Properties predicted by machine learning for real and hypothetical materials:

HfCr4Zn3 (P4/mmm) by ML-DFT (r2SCAN) → single-crystal elastic constant C44 90 GPa
Ni2Ga3Sc(CrO4)6 (R3, rhombohedral) by ML-r2SCAN+U → single-crystal elastic constant C44 47 GPa
BaMgPt2Ga2 (Cmcm, orthorhombic) by ML-DFT (r2SCAN) → single-crystal elastic constant C44 36 GPa
Sc2Pt2GaZn3 (Cmcm, orthorhombic) by ML-DFT (r2SCAN) → single-crystal elastic constant C44 48 GPa
Ba2Sr3In9 (R-3m, rhombohedral) by ML-DFT (r2SCAN) → single-crystal elastic constant C44 22 GPa
Sr2CaScMnSb (P4/mmm, tetragonal) by ML-DFT (r2SCAN) → single-crystal elastic constant C44 22 GPa
KC6O3NH2Cl2 (P-1, triclinic) by ML-r2SCAN+rVV10 → single-crystal elastic constant C44 7 GPa
V2MoTi (Immm, orthorhombic) by ML-DFT (r2SCAN) → single-crystal elastic constant C44 54 GPa
Ti10Ga3Ni2Pt9 (R3m, rhombohedral) by ML-DFT (r2SCAN) → single-crystal elastic constant C44 56 GPa
AgFe6P4 (P-6m2, hexagonal) by ML-DFT (r2SCAN) → single-crystal elastic constant C44 70 GPa
Eu2Sc7AsPCl13 (Pm, monoclinic) by ML-DFT (r2SCAN) → single-crystal elastic constant C44 18 GPa
Ti2Mn2Ni2O9 (Cc) by ML-r2SCAN+U → single-crystal elastic constant C44 80 GPa
C3H12O2N2Se7 (Pc, monoclinic) by ML-r2SCAN+rVV10 → single-crystal elastic constant C44 9 GPa
Li4TaNb2VSe12 (P4mm, tetragonal) by ML-DFT (r2SCAN) → single-crystal elastic constant C44 9 GPa
C16H12MnN2O4 (P-1, triclinic) by ML-r2SCAN+rVV10 → single-crystal elastic constant C44 9 GPa
Sc2Pt3Ge2 (Pbam, orthorhombic) by ML-DFT (r2SCAN) → single-crystal elastic constant C44 82 GPa